Estimated by a model fitted to DFT

estimated r²SCAN+rVV10 predicts that the Pb-terminated PbTiO3(100)/Ce(001) interface (remark: this method failed a lab check: a work of adhesion's change between two substrates) has an ideal work of separation (W_sep) of 1.5 J/m².
estimated r²SCAN+rVV10 predicts that the AlN(11−20)/Au(001) interface (remark: this method failed its lab check) has an ideal work of separation (W_sep) of 1.5 J/m².
estimated r²SCAN+rVV10 gives Pm-3m BaMoO3(110) on Im-3m Ta(100) a separation work of 3 J/m².
estimated r²SCAN+rVV10 predicts that bct In(101) grown on tetragonal MoSi2(101) has a separation work of 1.6 J/m².
estimated r²SCAN+rVV10 gives L12 VRh3(100) grown on monoclinic AlNbO4(20-1) (remark: this method failed a lab check: work of separation) a separation work of 1.2 J/m².
estimated r²SCAN+rVV10 gives NaCl-type TbAs(100) grown on hexagonal Zr(10-11) a separation work of 2.6 J/m².
estimated r²SCAN+rVV10 gives Ce(111) on SnO2(110) (rutile structure) (remark: this method failed a lab check: a work of adhesion's change between two substrates) an ideal work of separation (W_sep) of 3.2 J/m².
estimated r²SCAN+rVV10 gives Pm-3m YPd3(100) on Fm-3m BaS(100) (remark: this method failed a lab check: work of separation) a separation work of 1.2 J/m².